The numbers that follow are not calculations or measurements: all are machine-learned estimates of what the specified method would give. Some random noise has been added.

The defect-pair binding energy obtained with surrogate HSE06 for the Au interstitial in the first coordination shell of Li on the Sn sublattice in litharge-type SnO (remark: all defects neutral) is 0.69 eV.
Checked the surrogate HSE06 binding energy (cost of moving the two defects far apart, all species neutral) for interstitial Cu in the first coordination shell of an interstitial Cu atom in α-Al2O3 and got 0.32 eV.
Entry for vanadium at an interstitial site as a nearest neighbour of Fe at an interstitial site in rhombohedral LaAlO3: surrogate HSE06 pair binding energy (energy of the isolated neutral defects minus that of the neutral pair) = about 1.6 eV.
Entry for a pair of adjacent defects in monolayer WS2 comprising the La-on-W substitution and a single W vacancy: surrogate HSE06 pair binding strength (energy by which the neutral pair lies below its separate neutral constituents) = 1.18 eV.
The surrogate HSE06 value of the binding energy (separated minus paired, all defects neutral) for orthorhombic Si2N2O containing Zr at an interstitial site and the H_i defect as nearest neighbours is 2.6 eV.
The surrogate HSE06 result for the binding energy of a complex of P occupying one La site and Bi on the O sublattice at nearest-neighbour separation in La2O3 (remark: all defects neutral) is 4.0 eV.
For the binding energy (cost of moving the two defects far apart, all species neutral) for Pd at an interstitial site captured by a vacant Zn site in zinc-blende ZnS, the surrogate HSE06 value is 4.47 eV.
The predicted binding energy for the nearest-neighbour pair of the Mo interstitial and the Zr-on-In substitution in zinc-blende InP (remark: all defects neutral), using surrogate HSE06, is about 1.0 eV.
System: the Si-on-Be substitution next to La on the Be sublattice in BeO; functional: surrogate HSE06; pair binding energy (neutral charge states, negative if unbound): -0.40 eV.
Question: For the nearest-neighbour pair of the F_O substitutional defect and substitutional Co on the Sc site in Sc2O3 (Ia-3), what is the complex binding energy (sum of the two neutral formation energies minus that of the neutral pair) in surrogate HSE06? Answer: 0.9 eV.
The predicted pair stabilization energy (energy saved by combining two neutral defects into a neutral complex) for an extra Ni atom between lattice sites paired with Ni at a site normally held by Cd at nearest-neighbour distance in zinc-blende CdTe, using surrogate HSE06, is about 1.11 eV.
System: O at an interstitial site adjacent to Bi on the Cd sublattice in CdTe (F-43m); functional: surrogate HSE06; neutral-pair binding energy: about 2.1 eV.
The binding energy (energy released when two neutral defects form a neutral pair) that surrogate HSE06 assigns to a single Zr interstitial next to substitutional Br on the O site in Al2O3 (R-3c) is about -0.87 eV.
Modelling the 1NN complex of a single Ge atom replacing Zn with the Al_i defect in crystalline InGaZnO4, with Ga and Zn ordered in rows with surrogate HSE06, one finds that the pair binding strength (energy by which the neutral pair lies below its separate neutral constituents) is about -0.6 eV.
The short answer is that the surrogate HSE06 association energy (energy released on pairing, with all species neutral) for substitutional Si on the Mo site and an extra Na atom between lattice sites on neighbouring sites in bulk 2H-MoS2 is about 1.06 eV.
